ML-HSE06 hybrid DFT predicts that MgTa2O6 (magnesium tantalum oxide) (Pbcn, orthorhombic) has a shear modulus of 82 GPa.